Compound; Space group; System; Functional; Remark; Result
TbGa3PdPt3 (11-20); P-6m2; -; ML-r2SCAN meta-GGA; -; ΔE_ads(NH3) at the r²SCAN level -1.21 eV
CrPd2Si3; Pnma; -; ML-r2SCAN meta-GGA; -; estimated band-gap energy 0.00 eV
amorphous Zr0.58Ba0.38Mg0.04O1.58; -; -; ML-r²SCAN+rVV10; a learned potential made the glass; density 5.25 g/cm3
YInO3/BaTi0.75Sn0.25O3 interface, pseudomorphic on PrScO3(001); -; -; an ML model of a dielectric-dependent hybrid with spin–orbit coupling; this method failed a lab check; VBM of YInO3 relative to BaSn0.25Ti0.75O3 0.12 eV
BaThS3; Pnma; -; ML-r²SCAN+rVV10; without LO-TO splitting; highest-frequency Γ mode without LO–TO splitting 354 1/cm
monoclinic XeF4(10-2)/tetragonal BaTiO3(100), lattice match 3; -; -; ML-r²SCAN+rVV10 with HSE06 band edges; -; VBM of XeF4 relative to BaTiO3 -1.62 eV
CsRb2KRe4Te8Se2; R3; -; ML-r²SCAN+rVV10; -; enthalpy of formation -0.54 eV per atom
TmNi3AlGe (10-11); P6/mmm; -; ML-r2SCAN meta-GGA; -; work function 3.87 eV
Ag2Hg2SiSe3S2; C2; -; ML-r2SCAN meta-GGA; -; compression modulus 46.5 GPa
HgCd3Te8; R-3; -; ML-r2SCAN meta-GGA; -; ε(0) 26.4
Ca5Mg4In4; I4/m; -; ML-r2SCAN meta-GGA; -; plasma frequency ωp 3.34 eV
RaSc13AlF44 (001); C2; -; ML-r2SCAN meta-GGA; -; surface energy 0.57 J/m2
Sr2GaWO6 (10-2); P21/c; from the bulk band edges; ML-HSE06 hybrid DFT; -; ionization potential 3.68 eV
La3AlNb4O16 (1-10); P-1; -; ML-r2SCAN meta-GGA; -; surface energy 0.82 J/m2
KSr3Hf2NbO10; Amm2; -; ML-r2SCAN meta-GGA; -; modulus of elasticity in shear 70 GPa
Ca8Cr3P18RuN6; Pc; -; ML-HSE06 hybrid DFT; -; estimated band-gap energy 0.91 eV